Properties predicted by machine learning for possibly hypothetical materials (not simulated directly).

ML-r2SCAN+rVV10 run on Cs₂BiTe₄PtS₁₄ (space group P3̄m1) finished: estimated bandgap energy = 0.00 eV
ML-r2SCAN run on (100)-oriented InAu₄Sc surface (space group I4̄) finished: specific surface energy = 0.99 J/m^2
ML-r2SCAN run on WAlSr₃N₅ (space group C2/c) finished: electron effective mass = 1.29 mₑ
ML-r2SCAN, quasi-harmonic to first order run on Ta4NbAl (space group P21/m) finished: direction-averaged linear expansion coefficient αL(300 K) computed with the r2SCAN functional = 6.5 ppm/°C
ML-r2SCAN run on CdOs₂ZrSc₂ (space group P3̄m1) finished: bulk modulus B0 = 142 GPa
ML-HSE06 on a learned potential's paths run on Ta₄Ba₅O₁₅ (space group P4₂mc), vacancy-mediated Ba self-diffusion, ion charge: 2, path: the easiest finished: migration barrier = 1.27 eV
ML-r2SCAN run on Au₂Se₃ (space group C2/c) finished: bulk modulus B0 = 25.2 GPa
ML-r2SCAN run on Ni₂YBa₈O₄ (space group Pn3̄m) finished: bulk modulus B0 = 39.2 GPa
ML-r2SCAN+rVV10 run on Na3TlAs3Pd5Au3 (space group P4/mmm) finished: shear modulus = 23.0 GPa
ML-r2SCAN+rVV10 run on In(001) on a MgB₇(010) substrate (remark: this method failed a lab check) finished: work of separation = 1.87 J/m^2
ML-HSE06 + spin-orbit coupling run on interface of GaAs with In₀.₀₆₂₅Al₀.₉₃₇₅As₀.₁₂₅P₀.₈₇₅ (substrate: In₀.₁₈₇₅Ga₀.₈₁₂₅P(001)) (remark: this method failed a lab check) finished: conduction band discontinuity ΔEc (positive if higher in In₀.₀₆₂₅Al₀.₉₃₇₅As₀.₁₂₅P₀.₈₇₅) = -0.39 eV
ML-r2SCAN with HSE06 band edges run on TiBaN₂ (space group P4/nmm), V_N defect, at the chemical potential limit most favorable to the defect (remark: further charges may be stable) finished: defect formation energy with EF halfway between the VBM and CBM = -0.32 eV
ML-r2SCAN run on ScZrN2 (space group Pnma), neutral N vacancy, N-rich finished: defect formation energy = 4.03 eV
ML-r2SCAN run on AgCu4O8 (space group I4/m), neutral O vacancy, O-rich finished: defect formation energy = 0.28 eV
ML-r2SCAN+rVV10 with HSE06 band edges run on Fm-3m ThN(100) on Fm-3m HgF2(111) (remark: this method failed a lab check) finished: barrier height ΦBn = -0.20 eV
ML-r2SCAN+rVV10 run on amorphous Co80Hf12Zr8 oxide (remark: a learned potential made the glass) finished: elastic modulus = 118 GPa
ML-r2SCAN+rVV10 with HSE06 band edges run on BaZrO₃(100)/RuSb₂(110), fit 2 finished: valence band discontinuity ΔEv (positive if higher in BaZrO₃) = -2.17 eV
ML-r2SCAN run on Zr impurity in Ag at T = 600 K finished: ΔG_seg (bulk → GB) = -0.14 eV
ML-RPBE run on (112)-oriented Co₈Re surface (space group I4/mmm) finished: Ead of N using RPBE = -0.78 eV
ML-r2SCAN run on Pr₂O₂CN₂ (space group P3̄m1) finished: clamped-ion dielectric permittivity ε(∞) = 3.90
ML-r2SCAN+rVV10 run on K8CeRu3I24 (space group Fm-3m) finished: estimated bandgap energy = 0.14 eV
ML-r2SCAN run on amorphous SiO₂/HfO₂ with a mixed-oxide dipole layer (75% Yb, 25% Mo) (remark: a learned potential made the glass; this method failed a lab check; the HfO2 is largely crystalline) finished: Vth change = -0.145 V
ML-r2SCAN+rVV10 with HSE06 band edges run on CoPt(101)/Ca₃WO₆(001) contact (remark: this method failed a lab check) finished: barrier height ΦBn = 1.25 eV
ML-HSE06 run on K3Y(InO3)2 (space group P21/c) finished: E_f = -2.00 eV atom⁻¹
ML-r2SCAN run on glassy silicon boron aluminum oxide (B/(Si+B+Al) = 0.31, Al/(Si+B+Al) = 0.3) (remark: a learned potential made the glass) finished: total dielectric constant (electronic + ionic) = 4.55
ML-r2SCAN run on V₂NiK₂O₇ (space group P4₂/mnm) finished: electron effective mass = 18.2 mₑ
ML-r2SCAN+rVV10 run on amorphous Hf65Ni21La14 oxide (remark: a learned potential made the glass) finished: density ρ = 8.52 g/cc
ML-r2SCAN run on SnCoPt₂ (space group I4/mmm) finished: E_f = -0.27 eV atom⁻¹
ML-HSE06 run on LaInTeO6 (space group C2/c), (011) surface, from the bulk band edges finished: ionization potential (IP) = 7.92 eV
ML-r2SCAN run on (11̄0)-oriented AlMoYC surface (space group P1̄) finished: specific surface energy = 1.66 J/m^2
ML-r2SCAN+rVV10 run on glassy niobium lutetium oxide (Nb₀.₈₅Lu₀.₁₅O₂.₃₅) (remark: a learned potential made the glass) finished: density ρ = 4.81 g/cc
ML-r2SCAN+rVV10 with HSE06 band edges run on tetragonal MoO₂(100)/PdS(110) contact (remark: this method failed a lab check) finished: barrier height ΦBn = -0.03 eV